Calculated results with some random noise added

formula	symmetry	system	functional	remark	result
monoclinic HfZrO4	Pc	W–vacancy defect pair (WHf–VHf), alloy in an ordered configuration	approximate DFT-HSE06	the host may rearrange around W_Hf–v_Hf(+1); W_Hf–v_Hf can rearrange into a lower defect; a level of W_Hf–v_Hf may be missing	transition level (+/2-) above Ev 1.33 eV
β-Si3N4	-	C–Mg defect pair (CSi–MgSi)	approximate DFT-HSE06	-	double acceptor level (-/2-) above Ev 2.01 eV
alpha-Al2O3	R-3c	F–vacancy defect pair (FO–VO)	approximate DFT-HSE06	-	double donor level (2+/+) above Ev 3.71 eV
monoclinic HfO2	P21/c	N on O's site next to N on O's site	approximate DFT-HSE06	-	transition level (+/2-) above Ev 2.78 eV
alpha-quartz SiO2	P3221	C–vacancy defect pair (CSi–VSi)	approximate DFT-HSE06	C_Si–v_Si(0) may not be converged; the host may rearrange around C_Si–v_Si(-1); C_Si–v_Si can rearrange into a lower defect	acceptor level (0/-) above Ev 4.03 eV
m-ZrO2	-	Ba incorporated on the Zr sublattice (BaZr)	approximate DFT-HSE06	the host may rearrange around Ba_Zr(0)	transition level (0/2-) above Ev 1.52 eV
Si	-	substitutional Se (SeSi)	approximate DFT-HSE06	-	donor level (+/0) above Ev 0.98 eV
4H-SiC	-	O–vacancy defect pair (OC–VC)	approximate DFT-HSE06	-	double donor level (2+/+) above Ev 1.02 eV
bixbyite In2O3	-	Mg–Mg defect pair (MgIn–MgIn)	approximate DFT-HSE06	the host may rearrange around Mg_In–Mg_In(+1)	donor level (+/0) above Ev 0.16 eV
cubic Y2O3	-	Ca–vacancy defect pair (CaY–VO)	approximate DFT-HSE06	-	acceptor level (0/-) above Ev 4.5 eV
zinc-blende SiGe	-	Sb–vacancy defect pair (SbSi–VSi), alloy in an ordered configuration	approximate DFT-HSE06	Sb_Si–v_Si(-1) can rearrange into a lower defect; Sb_Si–v_Si(-2) can rearrange into a lower defect; Sb_Si–v_Si can rearrange into a lower defect	double acceptor level (-/2-) above Ev 0.83 eV
monoclinic Ga2O3	-	C incorporated on the O sublattice (CO)	approximate DFT-HSE06	-	acceptor level (0/-) above Ev 3.07 eV